CoGe2Pt(103) slab in No. 123
functional: ML-r²SCAN
surface energy per unit area: 0.73 J/m²

Cs6Li2Ge3Te12Se in Cm, Te and Ge on each other's sites, charge: 0
functional: ML-r2SCAN+rVV10
ΔE for site exchange of a nearby atom pair: 1.88 eV

cubic GeTe (100)/BaS3 (001) heterojunction
functional: ML-r2SCAN+rVV10 with HSE06 band edges
VBO (GeTe − BaS3): 2.13 eV

Cu gate electrode on ZrO2, interfacial oxygen 7 nm⁻²
functional: ML-r²SCAN
remark: a learned potential made the glass; this method failed a lab check
eWF: 5.36 eV

amorphous Ti50Te32Ta18 oxide
functional: ML-r²SCAN
remark: a learned potential made the glass
static k value: 24.3

Na4LiAgAl2Cl12 in R3
functional: ML-r²SCAN
static relative permittivity: 7.5

Ca2NiPd3 in R-3m
functional: ML-r²SCAN
ΔEf: -0.57 eV per atom

NiO7P2Sr in No. 2
functional: ML-r2SCAN+U
remark: without LO-TO splitting
highest phonon wavenumber at q = 0 (without LO–TO splitting): 1209 cm⁻¹

FeRh3TaZn in No. 194
functional: ML-r²SCAN
free-carrier plasma frequency: 3.11 eV

NiMnGa2O6 in P-1, (110) surface
functional: ML-r2SCAN+U
VBM depth below vacuum: 6.65 eV

Ag2Ba3Sr2 in No. 12, interchange of one Sr atom and one Ag atom, charge: 0
functional: ML-r²SCAN
ΔE for site exchange of a nearby atom pair: 1.03 eV

1L-MoSi2N4 on a Td-WTe2 electrode
functional: ML-r2SCAN+rVV10 with HSE06 band edges
remark: this method failed a lab check
electron Schottky barrier: 0.95 eV

kieserite (MgSO4·H2O), Pr incorporated on the Mg sublattice
functional: ML-HSE06
remark: further charges may be stable; 4f levels left out
(1+/0) donor level above the valence band: 5.89 eV

solid solution of bromine in copper at a temperature of 800 K
functional: ML-r²SCAN
GB segregation free energy: -1.10 eV

Cl5Cs2NiO4VW in No. 2, temperature: 300
functional: ML-r²SCAN
isotopically pure average lattice thermal conductivity at 300 K (r2SCAN, BTE): 0.77 W/m·K

Cs3K6Np3Ge2O19 in P1
functional: ML-PBEsol+U
static relative permittivity: 9.8

a-Si–Ta–Mg–Al–O–N (16.4 at.% Si, 10.6 at.% Ta, 9 at.% Mg, 3.1 at.% Al, 36.5 at.% O and 24.3 at.% N)
functional: ML-HSE06
remark: a learned potential made the glass
predicted E_gap (incl. tail states): 3.58 eV

BaBeMgSe2Te4Zn in No. 63
functional: ML-r²SCAN
effective hole mass: 0.49 mₑ

a-Al–Ca–Si–O–N (32.6 at.% Al, 13.2 at.% Ca, 5.1 at.% Si, 2.5 at.% O and 46.6 at.% N)
functional: ML-r2SCAN with HSE06's shift
remark: a learned potential made the glass; this method failed a lab check
predicted Tauc-plot optical bandgap: 3.80 eV

bilayer TaTe4I
functional: ML-r2SCAN+rVV10
remark: this method failed a lab check
work of adhesion: 0.289 J/m²

junction between Ca0.5Pb0.5SnO3 and BiAl0.25Sc0.75O3 (substrate: LaLuO3(001))
functional: an ML model of a dielectric-dependent hybrid + SOC
remark: this method failed a lab check
VBO (Ca0.5Pb0.5SnO3 − BiAl0.25Sc0.75O3): -0.09 eV

KCl (100)/BiInO3 (110) heterojunction
functional: ML-r2SCAN+rVV10 with HSE06 band edges
VBO (KCl − BiInO3): -1.33 eV

AgCdHfNbO6(02-21) slab in No. 146
functional: ML-r²SCAN
surface energy per unit area: 1.16 J/m²

Ti5TaPd8 in Pmmm, Ti and Pd on each other's sites, charge: 0
functional: ML-r²SCAN
ΔE for site exchange of a nearby atom pair: 0.58 eV